Machine-learning estimates for possibly hypothetical materials (not calculations)

When the (110) surface of Ir2P2O7 [C2/m] (from the bulk band edges) is calculated with ML-DFT-HSE06, the IP is 6.48 eV.

We ran ML-RPBE on the (001) surface of Ta3CsO8 [Pnma] and found that its ΔE_ads(CH3) at the RPBE level is 1.88 eV.

When the (100) surface of magnesium selenide [F-43m] is calculated with ML-DFT-r2SCAN, the specific surface energy is 0.72 J/m^2.

We ran ML-DFT-r2SCAN on the (001) surface of Ta2Sc3S10 [C2/m] and found that its specific surface energy is 0.12 J/m^2.

When Mg_Al in magnesium aluminate [Pnma] is calculated with ML-r2SCAN with HSE06 band edges (remark: further charges may be stable), the (0/−) CTL above the VBM is 1.52 eV.

We ran ML-DFT-r2SCAN on C24H26Co [P-1] and found that its hole effective mass is 13.5 m_0.

When Sc4Sr4Si3Ge4 [P2/m] is calculated with ML-r2SCAN, quasi-harmonic to first order, the direction-averaged linear expansion coefficient αL(300 K) computed with the r2SCAN functional is 12.4 ppm/K.

We ran ML-r2SCANh on Rb2PaSi3O9 [P63/m] and found that its total (electronic + ionic) dielectric constant is 7.7.